# Approximate values from a learned model for real and hypothetical materials (not calculations)

With ML-r2SCAN on a learned potential's paths, we obtain for Pt_i migration in Ta6PtAl (Pm-3) (path: the easiest) a migration energy ΔEm of 0.9 eV.
Calculations on P_i migration in BaRh2P2 (I4/mmm) (path: the easiest) with ML-r2SCAN on a learned potential's paths yield a migration energy ΔEm of 0.8 eV.
With ML-r2SCAN on a learned potential's paths, we obtain for V_Si migration in TiSi2 (Fddd) (path: the easiest) a migration energy ΔEm of 0.3 eV.
With ML-HSE06 on a learned potential's paths, we obtain for V_O migration in cubic BiGaO3 (ion charge: -2, path: the easiest) a migration energy ΔEm of 0.5 eV.
Calculations on S migration by the vacancy mechanism in Sn3S4 (Fd-3m) (path: the easiest) with ML-r2SCAN on a learned potential's paths yield a migration energy ΔEm of 0.7 eV.
Calculations on V_O migration in Sc3AlO6 (R-3) (ion charge: -2, path: the easiest) with ML-HSE06 on a learned potential's paths yield a migration energy ΔEm of 0.9 eV.
With ML-r2SCAN on a learned potential's paths, we obtain for V_B migration in Ti5B6 (Cmmm) (path: the easiest) a migration energy ΔEm of 1.6 eV.
Calculations on V_O migration in Pb2Hf7O16 (R-3) (ion charge: -2, path: the easiest) with ML-r2SCAN on a learned potential's paths yield a migration energy ΔEm of 0.9 eV.
Calculations on O migration by the vacancy mechanism in YGaO3 (Pnma) (charge: -2, path: the easiest) with ML-r2SCAN on a learned potential's paths yield a migration energy ΔEm of 0.6 eV.
With ML-HSE06 on a learned potential's paths, we obtain for O migration by the vacancy mechanism in Ba2Si3O8 (P21) (charge: -2, path: the easiest) a migration energy ΔEm of 0.8 eV.
With ML-r2SCAN on a learned potential's paths, we obtain for Au migration by the vacancy mechanism in Ru2Au3 (I4/mmm) (path: the easiest) a migration energy ΔEm of 0.6 eV.
Calculations on K_i migration in KTi5Se8 (C2/m) (path: the easiest) with ML-r2SCAN+rVV10 on a learned potential's paths yield a migration energy ΔEm of 0.6 eV.